Estimates for ideal, clean interfaces

{"formula": "Nb₃Si(100) grown on TaN(10-10) (P-6m2)", "xc": "ML-r2SCAN+rVV10", "work per unit area to separate the interface into two free surfaces [J m⁻²]": 2.65}
{"formula": "YB₆(110) grown on LiZnP(110)", "xc": "ML-r2SCAN+rVV10", "remark": "this method failed a lab check: work of separation", "work per unit area to separate the interface into two free surfaces [J m⁻²]": 1.7}
{"formula": "TiAl(101) grown on cubic HfO₂(110)", "xc": "ML-r2SCAN+rVV10", "remark": "this method failed a lab check: work of separation", "work per unit area to separate the interface into two free surfaces [J m⁻²]": 1.95}
{"formula": "Ta(110) grown on YGe(111)", "xc": "ML-r2SCAN+rVV10", "work per unit area to separate the interface into two free surfaces [J m⁻²]": 3.32}
{"formula": "Cmcm YGe(010) on Pnnm Bi2O2S(110)", "xc": "ML-r2SCAN+rVV10", "remark": "this method failed a lab check: work of separation", "work per unit area to separate the interface into two free surfaces [J m⁻²]": 2.14}
{"formula": "cubic TaN(100) grown on Ir₄Si₅(001)", "xc": "ML-r2SCAN+rVV10", "work per unit area to separate the interface into two free surfaces [J m⁻²]": 2.85}
{"formula": "Rb₂HgO₂(001) grown on MgSb₂O₆(100)", "xc": "ML-r2SCAN+rVV10", "work per unit area to separate the interface into two free surfaces [J m⁻²]": 0.4}
{"formula": "ScAl₃(110) grown on RuAl(110)", "xc": "ML-r2SCAN+rVV10", "work per unit area to separate the interface into two free surfaces [J m⁻²]": 4.13}
{"formula": "ScRh₃(100) grown on CuAlS₂(110)", "xc": "ML-r2SCAN+rVV10", "remark": "this method failed a lab check: work of separation", "work per unit area to separate the interface into two free surfaces [J m⁻²]": 2.2}
{"formula": "Ta₂Si(101) grown on PbBr₂(001)", "xc": "ML-r2SCAN+rVV10", "remark": "this method failed a lab check: work of separation", "work per unit area to separate the interface into two free surfaces [J m⁻²]": 1.25}
{"formula": "Fm-3m K2S(110) on R-3c Cr2O3(01-12)", "xc": "ML-r2SCAN+rVV10", "work per unit area to separate the interface into two free surfaces [J m⁻²]": 0.89}
{"formula": "InGaAs₂(112) [zincblende (110)] grown on Ca₃WO₆(10-1)", "xc": "ML-r2SCAN+rVV10", "work per unit area to separate the interface into two free surfaces [J m⁻²]": 1.24}
{"formula": "Rh(110) grown on Zr₅Si₃(10-10)", "xc": "ML-r2SCAN+rVV10", "work per unit area to separate the interface into two free surfaces [J m⁻²]": 5.21}
{"formula": "P4/nmm NdSF(001) on P63mc InN(10-10)", "xc": "ML-r2SCAN+rVV10", "work per unit area to separate the interface into two free surfaces [J m⁻²]": 0.99}
{"formula": "Pa-3 PdAs2(111) on P63/mmc MnTe(0001)", "xc": "ML-r2SCAN+rVV10", "remark": "this method failed a lab check: work of separation", "work per unit area to separate the interface into two free surfaces [J m⁻²]": 1.31}
{"formula": "Y₂C(0001) grown on HoTl(111)", "xc": "ML-r2SCAN+rVV10", "work per unit area to separate the interface into two free surfaces [J m⁻²]": 1.97}
{"formula": "R-3m HgIn(11-20) on Pmn21 WTe2(001)", "xc": "ML-r2SCAN+rVV10", "work per unit area to separate the interface into two free surfaces [J m⁻²]": 0.55}
{"formula": "BaTe₃(001) grown on RbF(100)", "xc": "ML-r2SCAN+rVV10", "work per unit area to separate the interface into two free surfaces [J m⁻²]": 0.16}
{"formula": "Ti₃Al(0001) grown on ZnGeO₃(0001)", "xc": "ML-r2SCAN+rVV10", "remark": "this method failed a lab check: work of separation", "work per unit area to separate the interface into two free surfaces [J m⁻²]": 2.11}
{"formula": "Pt₂Ge₃(201) grown on Ta₃Al₂C(100)", "xc": "ML-r2SCAN+rVV10", "work per unit area to separate the interface into two free surfaces [J m⁻²]": 3.34}
{"formula": "Ti-terminated tetragonal perovskite-structured PbTiO₃(100) covered by Pt₃Sn(111)", "xc": "ML-r2SCAN+rVV10", "remark": "this method failed a lab check: a work of adhesion's change between two substrates", "reversible work per unit area to separate the interface into two free surfaces [J m⁻²]": 1.1}
{"formula": "LaScO₃(100) grown on KBr(110)", "xc": "ML-r2SCAN+rVV10", "work per unit area to separate the interface into two free surfaces [J m⁻²]": 0.51}
{"formula": "YPt₃(100) grown on ZnGa₂O₄(110)", "xc": "ML-r2SCAN+rVV10", "remark": "this method failed a lab check: work of separation", "work per unit area to separate the interface into two free surfaces [J m⁻²]": 1.85}
{"formula": "P42/mbc SeO2(100) on R-3m Ba2NF(10-14)", "xc": "ML-r2SCAN+rVV10", "work per unit area to separate the interface into two free surfaces [J m⁻²]": 1.03}